Estimates, from a fitted model

For each compound: ML-estimated fundamental gap [electron-volts]; ML-estimated hardness [GPa]; ML-estimated Debye temperature [kelvins]; ML-estimated bulk modulus [GPa]
In₀.₇Ga₀.₃P: 1.7 5.7 335 73
In₀.₉₆Ga₀.₀₄Sb₀.₂₄As₀.₇₆: 0.27 3.38 235 57
Al₀.₂₈In₀.₇₂N: 1.9 9.8 470 151
H₄.₆F₀.₄C₆I: 2.6 1.55 205 10.1
Ca₂HoRuO₆: 1.4 9.9 474 147
Ba3La2(PS4)4: 3.6 2.21 247 34.6
Bi₁.₉₅Sb₀.₀₅O₃: 2.9 3.07 227 57
monoclinic Cd₀.₉Mn₀.₁H₆N₄O₄ (P2₁/c, monoclinic): 3.4 1.03 273 19.3
rhombohedral Mg₀.₃Be₀.₇Al₂Se₂S₂ (R3̄m, rhombohedral): 3.5 3.53 338 61
Fe₀.₁In₁.₉Bi₃Te₇I: 0.62 0.71 144 29.7
Lu₀.₅₅Er₀.₄₅VO₄: 3.6 7.1 410 140
calcium nitride chloride (Ca₂NCl): 3.0 4.15 437 66
KNaSnSe3: 2.2 0.86 160 16.8
FeGeO2 (Pna21): 1.7 4.43 368 67
PrLu₃Mn₂Se₄S₆: 1.3 2.64 225 59
CsPS6: 2.9 1.09 174 12.3
Ba₉Hf₃Ge₂Se₁₉: 1.7 2.66 197 39.3
Ce₀.₉₇La₀.₀₃SF: 2.1 4.51 345 97
K₂Al₃TlSe₆: 2.5 1.32 176 20.6
Na₁.₉Rb₀.₁C₂O₄: 4.2 1.64 376 36.3
Lu₄Ga₂O₉: 5.1 11.4 410 152
Al₀.₁Ga₀.₉O: 3.7 7.9 425 112
ZnCdSiS₄: 3.5 3.15 289 50.0
YSb₂Se₂I₅: 1.6 0.77 137 19.4
AgBi(OSe₃)₂: 1.5 1.61 167 29.5
Rb₃BaCu₇Se₆: 1.3 1.26 193 38.0
lithium metathioborate (LiBS₂): 4.1 4.89 426 56
CsInCl₄: 4.9 0.56 136 11.5
Rb2Ge2Hg3Se8: 2.0 1.21 141 20.0
Li₀.₉₈MnPd₀.₀₂O₃: 1.5 5.9 590 107
Cs₂Ag₂HfO₄: 3.0 2.93 178 42.1
ZrS1.98O0.02: 1.8 2.58 274 37.0